# Machine-learning estimates for possibly hypothetical materials (not calculations)

Mg2 S1 Se2 Zn1 (Cmc2₁) | ML-r2SCAN+rVV10 (remark: without LO-TO splitting) | highest phonon wavenumber at q = 0 (without LO–TO splitting) 340 1/cm